Estimates for ideal, clean interfaces

## MgAl2O4(111)/LuNbO4(110) junction
ML-r2SCAN+rVV10 results
work of separation: 2.4 J/m²

## Be(0001)/LaCuOSe(102) junction
ML-r2SCAN+rVV10 results
remark: this method failed a lab check: work of separation
work of separation: 1.2 J/m²

## Cu3Au(100)/Cd2GeAs4(001) junction
ML-r2SCAN+rVV10 results
remark: this method failed a lab check: work of separation
work of separation: 1.8 J/m²

## CoGe(110)/Ni(110) junction
ML-r2SCAN+rVV10 results
work of separation: 3.8 J/m²